Predictions of a model fitted to DFT for real and hypothetical materials (not calculations)

With ML-r2SCAN+rVV10, we obtain for the I41/a HfGeO4(001)/P-6m2 MoP(0001) interface (remark: this method failed a lab check) a work of separation per unit area of 2.6 J/m2.
With ML-r2SCAN, we obtain for the Ag1 C2 O6 Y1(10-10) surface [P63/m] an ionization potential of 6.3 eV.
Calculations on Th6FN8 [Fm-3m] with ML-r2SCAN yield a shear modulus of elasticity of 65 GPa.
With ML-r2SCAN+rVV10 with HSE06 band edges, we obtain for a terbium-on-magnesium antisite defect (Tb_Mg) in Mg1 Se4 Tb2 [Fd-3m] (in the growth that favours it most) (remark: further charges may be stable) a formation energy (E_F = E_g/2) of -0.1 eV.
With ML-r2SCAN, we obtain for the Ca1 N2 Sn1(1 1 2) surface [I41/amd] a surface energy σ of 1.1 J/m2.
With ML-r2SCAN+rVV10, we obtain for the Im-3m W(110)/Im-3m W(110) interface, lattice match 2 (remark: this method failed a lab check) a work of separation per unit area of 6.9 J/m2.
With an ML model of the study of adsorption in HSE06+D4 (starting from r2SCAN's structures), we obtain for the Fe4 Ni8 Y1(0 0 1) surface [I4/mmm] an O adsorption energy (HSE06+D4) of -1.2 eV.
Calculations on glassy Ta0.46Zn0.4Sn0.14O1.83 with ML-r2SCAN+rVV10 (remark: a learned potential made the glass) yield a mass density of 7.1 g/cm3.